Properties predicted by machine learning for known or invented materials:

Calculations on Tl3PS4 in P-421c, no. 114 with ML-r2SCAN yield a static dielectric constant ε0 of 22.2. Calculations on Pd3B(010) on a MgB7(011) substrate with ML-r2SCAN+rVV10 with HSE06 band edges (remark: this method failed a lab check) yield an n-type barrier height of 1.30 eV.